Estimates, from a fitted model

For each compound: ML-estimated elastic constant C33 [GPa]; ML-estimated highest phonon frequency [cm⁻¹]; ML-estimated formation enthalpy [eV/atom]; ML-estimated thermal conductivity [W/m·K]; ML-estimated volume per atom [Å³]
Sb0.95O0.05 = 57, 232, -0.07, 7.9, 30
Ti2YNi2C (titanium yttrium nickel carbide) = 230, 551, -0.58, 8.8, 14.5
Cu2Mo5O = 390, 462, -0.23, 17.1, 13.5
magnesium chloride fluoride (MgClF) = 67, 485, -3.0, 5.9, 16.2
CaF7HPTl = 41, 1344, -2.8, 0.72, 15.1
ZnHN = 110, 2537, -0.26, 10.7, 11.4
ScNi2N2B = 340, 1169, -0.9, 19.3, 9.8
Er3S14V3Zr = 90, 442, -1.5, 1.51, 21
CaIF [P4/nmm] = 20, 345, -3.0, 2.31, 25
Eu2GaFe2PO10 = 210, 1007, -2.6, 2.69, 12.2
Gd-In-Sn compound GdInSn = 110, 169, -0.63, 13.7, 26
Nb9Co9Fe3B3Si2 = 340, 525, -0.44, 8.5, 12.6
B2DyPd2Si = 270, 764, -0.68, 15.0, 13.7
Cu2Ni = 230, 273, -0.01, 184, 11.4
Ni-Co compound NiCo6 = 350, 284, -0.03, 119, 11.1
Mn-Rh-In compound MnRhIn5 = 130, 213, -0.25, 14.8, 21
Al0.74Sc0.26N (aluminum scandium nitride) = 270, 787, -1.7, 10.9, 11.1
DySeF = 130, 338, -3.1, 3.73, 21
CdMoF6 = 54, 634, -2.6, 2.40, 15.2
CoPtO3 (cobalt platinum oxide) = 250, 634, -0.9, 9.9, 10.5
Zr2SnC2Se = 180, 671, -0.9, 11.2, 16.9
Mg-Sn compound Mg0.99Sn0.01 = 63, 265, -0.02, 113, 23
K2Mn3Cl8 (potassium manganese chloride) = 34, 278, -1.8, 1.24, 27
GaVSe4 (gallium vanadium selenide) = 45, 360, -0.66, 1.87, 24